# Estimates from a network trained on simulations for known or invented materials

ML-r2SCAN meta-GGA predicts that praseodymium diphosphide (P6/mmm, No. 191) (remark: 4f levels left out) has an estimated E_g of 0.00 eV.